Estimated by a model fitted to DFT

With estimated r2SCAN+rVV10, we obtain for the cubic NiAl(110)/orthorhombic SrCaGe(001) interface (remark: this method failed a lab check: work of separation) a work per unit area to separate the interface into two free surfaces of 1.46 J m-2.
Calculations on the tetragonal ZnF2(100)/cubic CdTe(111)A interface with estimated r2SCAN+rVV10 yield a work per unit area to separate the interface into two free surfaces of 0.45 J m-2.
Calculations on R-3m RbHoSe2(10-14) on R-3m RbErO2(10-14) with estimated r2SCAN+rVV10 yield a work per unit area to separate the interface into two free surfaces of 0.67 J m-2.
Calculations on the tetragonal TaNi2(110)/tetragonal Mo2N(100) interface with estimated r2SCAN+rVV10 yield a work per unit area to separate the interface into two free surfaces of 4.18 J m-2.
Calculations on P6/mmm TaB2(10-12) on Fd-3m LiGa(110) with estimated r2SCAN+rVV10 yield a work per unit area to separate the interface into two free surfaces of 2.7 J m-2.
Calculations on the hexagonal Nd(0001)/monoclinic Ta2O5(100) interface with estimated r2SCAN+rVV10 (remark: this method failed a lab check: work of separation) yield a work per unit area to separate the interface into two free surfaces of 1.85 J m-2.
With estimated r2SCAN+rVV10, we obtain for the rhombohedral HgIn(01-12)/orthorhombic OsP2(001) interface (remark: this method failed a lab check: work of separation) a work per unit area to separate the interface into two free surfaces of 1.83 J m-2.
With estimated r2SCAN+rVV10, we obtain for the tetragonal Ga2AsP(001) [zincblende (100)]/cubic RuS2(100) interface a work per unit area to separate the interface into two free surfaces of 1.51 J m-2.
With estimated r2SCAN+rVV10, we obtain for the tetragonal CuGaSe2(110)/cubic BeTe(110) interface a work per unit area to separate the interface into two free surfaces of 1.15 J m-2.
With estimated r2SCAN+rVV10, we obtain for P63/mmc NiSb(10-11) on P4/mmm MnPd(110) a work per unit area to separate the interface into two free surfaces of 2.83 J m-2.
With estimated r2SCAN+rVV10, we obtain for the tetragonal BiOI(001)/TiO2(100) [P42/mnm] interface a work per unit area to separate the interface into two free surfaces of 0.17 J m-2.
Calculations on Pb(001) on rock salt-type VC(001) with estimated r2SCAN+rVV10 (remark: this method has passed no lab check, and failed one on pairs that react) yield a reversible work per unit area to separate the interface into two free surfaces of 0.87 J m-2.
Calculations on the cubic Fe3Al(100)/tetragonal CoPt(001) interface with estimated r2SCAN+rVV10 yield a work per unit area to separate the interface into two free surfaces of 4.95 J m-2.
Calculations on the cubic TaN(100)/cubic LiZn(100) interface with estimated r2SCAN+rVV10 yield a work per unit area to separate the interface into two free surfaces of 2.1 J m-2.
Calculations on the cubic Co2MnGa(110)/orthorhombic Ti3B4(001) interface with estimated r2SCAN+rVV10 yield a work per unit area to separate the interface into two free surfaces of 3.8 J m-2.
Calculations on R-3m KHoS2(10-11) on R-3m NiCl2(0001) with estimated r2SCAN+rVV10 yield a work per unit area to separate the interface into two free surfaces of 0.22 J m-2.
Calculations on the cubic HfRu(100)/rhombohedral Ni3C(10-14) interface with estimated r2SCAN+rVV10 yield a work per unit area to separate the interface into two free surfaces of 5.3 J m-2.
Calculations on the GaSe(0001) [P63/mmc]/tetragonal CaMoO4(112) interface with estimated r2SCAN+rVV10 yield a work per unit area to separate the interface into two free surfaces of 0.27 J m-2.
Calculations on the orthorhombic Cu3Al(001)/cubic KZnF3(100) interface with estimated r2SCAN+rVV10 (remark: this method failed a lab check: work of separation) yield a work per unit area to separate the interface into two free surfaces of 1 J m-2.
Calculations on the orthorhombic Sr2In2O5(100)/rhombohedral CuAlO2(01-12) interface with estimated r2SCAN+rVV10 yield a work per unit area to separate the interface into two free surfaces of 1.59 J m-2.
With estimated r2SCAN+rVV10, we obtain for the cubic PrPt2(110)/hexagonal AlN(11-20) interface (remark: this method failed a lab check: work of separation) a work per unit area to separate the interface into two free surfaces of 2.19 J m-2.
With estimated r2SCAN+rVV10, we obtain for the cubic PdCu3(110)/rhombohedral B6P(10-11) interface (remark: this method failed a lab check: work of separation) a work per unit area to separate the interface into two free surfaces of 3.39 J m-2.
With estimated r2SCAN+rVV10, we obtain for Pm-3m FeNi3(110) on Pca21 ZrO2(110) (remark: this method failed a lab check: work of separation) a work per unit area to separate the interface into two free surfaces of 2.52 J m-2.
Calculations on the cubic CdTe(110)/trigonal CdAs2O6(10-10) interface with estimated r2SCAN+rVV10 yield a work per unit area to separate the interface into two free surfaces of 0.54 J m-2.